antifluorite potassium sulfide, potassium vacancy defect | ML-r²SCAN+rVV10 with HSE06 band edges (remark: further charges may be stable) | acceptor ionization energy (0/−1) 1.33 eV
SnCa2SrSe4 [P2/m] | ML-DFT (r2SCAN) | G-modulus 30.8 GPa
Ag3Sc(AsO4)2 [C2/m], (11-4) surface | ML-r²SCAN+rVV10 | VBM depth below vacuum 6.23 eV
SrCs4Br6 [R-3c] | ML-r²SCAN+rVV10 | K_0 14.1 GPa
TiMgAc2S6(100) surface [P21/c] | ML-r²SCAN+rVV10 | surface energy σ 0.82 J/m2
InBiTeO6 [P-1] | ML-GW (G0W0 from r²SCAN) | predicted bandgap energy 3.96 eV
AlCu4Mn(010) surface [Cmmm] | ML-RPBE | energy of adsorption of OH (GGA-RPBE) -0.19 eV
non-crystalline Si19Sb7Se74 (at.%) | ML-hybrid DFT (HSE06) (remark: a learned potential made the glass) | predicted electronic band gap ignoring tail states 2.39 eV
a-Ni38W25Ga20Si17 (at.%) | ML-DFT (r2SCAN) (remark: a learned potential made the glass) | formation energy per atom -0.09 eV per atom
RuAl(110) on YNiSb(110) | ML-r²SCAN+rVV10 with HSE06 band edges (remark: this method failed a lab check) | n-type SBH 0.14 eV
In2Te2S [Cc] | ML-hybrid DFT (HSE06) | predicted bandgap energy 1.75 eV
non-crystalline Ga12Te70Se18 (at.%) | ML-hybrid DFT (HSE06) (remark: a learned potential made the glass) | predicted electronic band gap ignoring tail states 1.24 eV